film of thallium (0001) on sodium chloride (001) (rock salt structure)
functional: ML-r2SCAN+rVV10
remark: this method failed a lab check
interfacial cleavage energy: 0.26 J m⁻²

film of silver (001) on aluminum nitride (10−10) (wurtzite structure)
functional: ML-r2SCAN+rVV10
remark: this method failed a lab check
interfacial cleavage energy: 1.50 J m⁻²

film of rhodium (001) on Hf-terminated hafnium diboride (0001) (aluminium diboride structure)
functional: ML-r2SCAN+rVV10
remark: this method failed a lab check
interfacial cleavage energy: 6.29 J m⁻²

film of CuZn (110) on hafnium silicate (101) (zircon structure)
functional: ML-r2SCAN+rVV10
remark: this method failed a lab check
interfacial cleavage energy: 1.11 J m⁻²

film of nickel (111) on Re-terminated rhenium diboride (0001) (rhenium diboride structure)
functional: ML-r2SCAN+rVV10
remark: this method failed a lab check
interfacial cleavage energy: 5.14 J m⁻²

film of nickel (111) on calcium titanate (001) (orthorhombic perovskite structure)
functional: ML-r2SCAN+rVV10
remark: this method failed a lab check
interfacial cleavage energy: 1.31 J m⁻²

film of platinum (111) on pentatitanium trisilicide (10−10) (Mn5Si3 structure)
functional: ML-r2SCAN+rVV10
remark: this method failed a lab check
interfacial cleavage energy: 5.29 J m⁻²

film of yttrium (0001) on Zr-terminated zirconium tin carbide (0001) (211 MAX structure)
functional: ML-r2SCAN+rVV10
remark: this method failed a lab check
interfacial cleavage energy: 3.02 J m⁻²

film of beryllium (0001) on lanthanum oxyorthosilicate (100) (X1 oxyorthosilicate structure)
functional: ML-r2SCAN+rVV10
remark: this method failed a lab check
interfacial cleavage energy: 0.94 J m⁻²

film of rhodium (001) on hafnium nitride (001) (rock salt structure)
functional: ML-r2SCAN+rVV10
remark: this method failed a lab check
interfacial cleavage energy: 4.54 J m⁻²

film of nickel monoaluminide (110) on yttrium fluoride (001) (β-YF3 structure)
functional: ML-r2SCAN+rVV10
remark: this method failed a lab check
interfacial cleavage energy: 0.69 J m⁻²

Ru(0001) on Ga2O3(010) (β-gallia structure)
functional: ML-r2SCAN+rVV10
remark: this method failed a lab check
interfacial cleavage energy: 2.42 J m⁻²

film of molybdenum (110) on diniobium carbide (01−12) (anti-CdI2 structure)
functional: ML-r2SCAN+rVV10
remark: this method failed a lab check
interfacial cleavage energy: 4.09 J m⁻²

film of titanium nitride (001) on barium tungstate (001) (scheelite structure)
functional: ML-r2SCAN+rVV10
remark: this method failed a lab check
interfacial cleavage energy: 0.73 J m⁻²

film of scandium (0001) on C-terminated molybdenum monocarbide (0001) (tungsten carbide structure)
functional: ML-r2SCAN+rVV10
remark: this method failed a lab check
interfacial cleavage energy: 6.27 J m⁻²

film of scandium trialuminide (111) on B-terminated dimolybdenum boride (001) (CuAl2 structure)
functional: ML-r2SCAN+rVV10
remark: this method failed a lab check
interfacial cleavage energy: 3.34 J m⁻²

Pd(001) on Pd2Si(10−11) (Fe2P structure)
functional: ML-r2SCAN+rVV10
remark: this method failed a lab check
interfacial cleavage energy: 3.34 J m⁻²

Cu(111) on Sn-ended CaSnO3(010) (orthorhombic perovskite structure)
functional: ML-r2SCAN+rVV10
remark: this method failed a lab check
interfacial cleavage energy: 1.64 J m⁻²

film of silver (001) on tin dioxide (100) (rutile structure)
functional: ML-r2SCAN+rVV10
remark: this method failed a lab check
interfacial cleavage energy: 0.99 J m⁻²

Mg(0001) on InTaO4(010) (wolframite structure)
functional: ML-r2SCAN+rVV10
remark: this method failed a lab check
interfacial cleavage energy: 1.66 J m⁻²

Rh(001) on TiN(001) (rock salt structure)
functional: ML-r2SCAN+rVV10
remark: this method failed a lab check
interfacial cleavage energy: 3.33 J m⁻²

film of zinc (0001) on niobium pentoxide (111) (B-type pentoxide structure)
functional: ML-r2SCAN+rVV10
remark: this method failed a lab check
interfacial cleavage energy: 0.51 J m⁻²

Ru(0001) on BaO-ended BaZrO3(001) (cubic perovskite structure)
functional: ML-r2SCAN+rVV10
remark: this method failed a lab check
interfacial cleavage energy: 0.81 J m⁻²

Cu3Au(111) on Ta-ended Ta2B(001) (CuAl2 structure)
functional: ML-r2SCAN+rVV10
remark: this method failed a lab check
interfacial cleavage energy: 4.07 J m⁻²

film of silver (111) on silicon carbide (11−20) (4H structure)
functional: ML-r2SCAN+rVV10
remark: this method failed a lab check
interfacial cleavage energy: 1.86 J m⁻²

Cu3Au(111) on TaSi2(10−11) (C40 structure)
functional: ML-r2SCAN+rVV10
remark: this method failed a lab check
interfacial cleavage energy: 2.98 J m⁻²

film of Pt3Sn (111) on zinc fluoride (100) (rutile structure)
functional: ML-r2SCAN+rVV10
remark: this method failed a lab check
interfacial cleavage energy: 0.49 J m⁻²

film of palladium (111) on carbon (111) (diamond structure)
functional: ML-r2SCAN+rVV10
remark: this method failed a lab check
interfacial cleavage energy: 2.15 J m⁻²

film of cadmium (0001) on tantalum nitride (11−20) (ε-TaN structure)
functional: ML-r2SCAN+rVV10
remark: this method failed a lab check
interfacial cleavage energy: 0.96 J m⁻²

film of nickel monoaluminide (110) on palladium monosilicide (011) (MnP structure)
functional: ML-r2SCAN+rVV10
remark: this method failed a lab check
interfacial cleavage energy: 2.59 J m⁻²

Sn(100) on WSi2(110) (molybdenum disilicide structure)
functional: ML-r2SCAN+rVV10
remark: this method failed a lab check
interfacial cleavage energy: 1.83 J m⁻²

film of sodium (110) on silica (001) (α-cristobalite structure)
functional: ML-r2SCAN+rVV10
remark: this method failed a lab check
interfacial cleavage energy: 1.71 J m⁻²